These calculated values have been blurred a little, so none is exact

compound; symmetry; case; method; remark; result
monoclinic HfO2; P21/c; Sn on Hf's site next to Sr on Hf's site; approximate HSE06; some electrons of Sn_Hf–Sr_Hf(-4) may be the host's own; charge-state transition level (-2/-4) referenced to the VBM 4.65 eV
4H-SiC; -; complex of a P dopant on a C site and a N dopant on a C site; approximate HSE06; -; pair binding energy for N_C[+1] + P_C[+1] -> (N_C-P_C)[+2] (energy cost of separating the pair) -0.31 eV
α-quartz SiO2; P3221, no. 154; complex of an interstitial Na atom and a B dopant on a Si site; approximate HSE06; -; pair binding energy for B_Si[0] + Na_i[+1] -> (B_Si-Na_i)[+1] (energy cost of separating the pair) -0.05 eV
alpha-Al2O3; R-3c, no. 167; complex of an Y dopant on an Al site and a Cl dopant on an O site; approximate HSE06; -; charge-state transition level (+2/+1) under the CBM 8.18 eV
2H-AlN; -; complex of a missing Al atom and a Si dopant on an Al site; approximate HSE06; v_Al can rearrange into a lower defect; pair binding energy for Si_Al[+1] + v_Al[+1] -> (Si_Al-v_Al)[+2] (energy cost of separating the pair) -0.75 eV
alpha-GaN; -; complex of an interstitial F atom and a B dopant on a Ga site; approximate HSE06; "B_Ga–F_i can rearrange into a lower defect; F_i can rearrange into a lower defect"; pair binding energy for B_Ga[0] + F_i[0] -> (B_Ga-F_i)[0] (energy cost of separating the pair) 1.32 eV
HfZrO4; Pc; Sr on Hf's site next to a vacancy of O, an ordered alloy; approximate HSE06; the host may rearrange around Sr_Hf–v_O(+2); pair binding energy for Sr_Hf[0] + v_O[+2] -> (Sr_Hf-v_O)[+2] (energy cost of separating the pair) 1.09 eV
cubic BAs; -; complex of an interstitial H atom and a C dopant on an As site; approximate HSE06; -; pair binding energy for Fermi level at the conduction band minimum (energy cost of separating the pair) 0.35 eV
bixbyite In2O3; Ia-3; Mo on In's site next to N on O's site; approximate HSE06; the host may rearrange around Mo_In–N_O(+4); pair binding energy for Mo_In[+3] + N_O[+1] -> (Mo_In-N_O)[+4] (energy cost of separating the pair) -0.04 eV
MgO; Fm-3m, no. 225; complex of a missing Mg atom and an Al dopant on a Mg site; approximate HSE06; -; pair binding energy for Fermi level at the conduction band minimum (energy cost of separating the pair) 0.78 eV
zinc-blende SiGe; -; complex of an interstitial F atom and a missing Si atom, an ordered alloy; approximate HSE06; "v_Si–F_i(+1) can rearrange into a lower defect; v_Si–F_i(0) can rearrange into a lower defect"; charge-state transition level (+1/0) referenced to the VBM 0.47 eV
monoclinic ZrO2; P21/c, no. 14; complex of an Y dopant on a Zr site and an Y dopant on a Zr site; approximate HSE06; -; charge-state transition level (0/-2) referenced to the VBM 1.02 eV